This document contains no calculations or measurements, only machine-learned estimates of what each named method would give. Some random noise has been added.

The table lists the ML-r2SCAN work of separation (relaxed separated slabs minus the joined interface, per unit area, with the impurity on its preferred side) for rock salt-type NaCl(001) covered first with N at 0.45 monolayer coverage and then with Ta(110) (remark: not checked against measurements) as 0.1 J/m².
Based on ML-r2SCAN, the interfacial dopant segregation energy for one Al atom in place of a host Si atom at the interface between CaGe2 and Si(111) (remark: an idealized interface) is estimated at -0.5 eV.
Here the neutral complex binding energy for substitutional La on the Ca site adjacent to one W atom in place of a host Ca atom in fluorite CaF2 is given by ML-HSE06 as about -0.1 eV.
Based on ML-r2SCAN, the segregation energy for an extra Pd atom between lattice sites at the buried interface of amorphous HfTiO4-covered Si(001) (remark: an idealized interface; a learned potential made the glass) is estimated at about 0.1 eV.
The defect binding energy (pair and separate parts all uncharged, positive means bound) that ML-HSE06 assigns to the nearest-neighbour configuration of substitutional Sb on the Mo site and Cu on the Mo sublattice in monolayer MoSe2 is 1.5 eV.
The entry for an interface holding 0.55 ML of C between Pd(001) and O-ended delafossite-type PtCoO2(0001) (remark: not checked against measurements) records the ML-r2SCAN work of separation (relaxed, with the impurity staying on whichever surface gives the lower energy) as 0.99 J/m².
The value we adopt for the ML-HSE06 pair dissociation energy (energy needed to split the neutral pair into isolated neutral defects) of Nb on the Si sublattice with the Cr interstitial as its nearest neighbour in silicon is 1.3 eV.
As for a single Te atom replacing N adjacent to an interstitial H atom in β-Si3N4, the defect binding energy (pair and separate parts all uncharged, positive means bound) with ML-HSE06 comes out at 0.1 eV.
With exchange and correlation described by ML-r2SCAN, the impurity-modified work of separation for Ir(001) on RuO2(110) (rutile structure) with 0.82 ML of Mn where the two meet (remark: not checked against measurements) is 3.7 J/m².
Note that the ML-HSE06 binding energy for the As_Se substitutional defect with the Br_Se substitutional defect as its nearest neighbour in monolayer WSe2 (remark: all defects neutral) is 1.9 eV.
If ML-HSE06 is used for the product of interstitial S falling into a single Si vacancy in SiGe, ordered as zinc blende (the real alloy is random) (remark: all defects neutral), the resulting pairwise binding energy is about 3.0 eV.
